Neural-network predictions for known or invented materials (not calculations):

crystal, symmetry, case, method, surface energy [J/m2]
Zn3O5(OH), Pnma, (001) slab, ML-DFT (r2SCAN), 0.55
Ba2CaTi3Pd6Sb6, P3m1, (0001) surface, ML-DFT (r2SCAN), 0.77
Sc5Tl3(10-10) surface, P6_3/mcm, -, ML-DFT (r2SCAN), 1.22
Cu3NbTe2S2(011) surface, Cmm2, -, ML-DFT (r2SCAN), 0.50
MoFeAl, Amm2, (120) surface, ML-DFT (r2SCAN), 2.46
Fe7Ir(11-20) surface, R-3m, -, ML-DFT (r2SCAN), 2.54
TaLiTc2(221) surface, Fm-3m, -, ML-DFT (r2SCAN), 2.39
BaF2 (barium fluoride), Fm-3m, (111) slab, ML-DFT (r2SCAN), 0.37
Ra2Sr2CeN4(20-3) surface, C2/m, -, ML-DFT (r2SCAN), 0.45
YNi2Ga2(001) surface, P4/nmm, -, ML-DFT (r2SCAN), 1.64
BaMgSb(10-10) surface, P6_3/mmc, -, ML-DFT (r2SCAN), 0.49
Ba4Sc16Zn2SiNi3(0001) surface, P312, -, ML-DFT (LDA), 0.53
Sr3Lu7Mg7Al11Cu7(11-23) surface, R3, -, ML-DFT (r2SCAN), 1.16
ordered Hg0.2Cd0.8O(100) surface, I4/m, -, ML-DFT (r2SCAN), 0.81
Ru5HfC3(010) surface, C2/m, -, ML-DFT (r2SCAN), 2.34
Ir4CrO5(101) surface, I4/m, -, ML-DFT (r2SCAN), 1.28